# Output of a DFT surrogate for materials that may not exist (not calculations)

| crystal | space group | method | remark | result |
|---|---|---|---|---|
| amorphous Zn20As19Se61 | - | ML-r²SCAN with HSE06's shift | a learned potential made the glass; this method failed a lab check | predicted Tauc gap 1.65 eV |
| Hf9Ta3Al8B12C3 | P2/c | ML-r2SCAN | - | bulk modulus 190 GPa |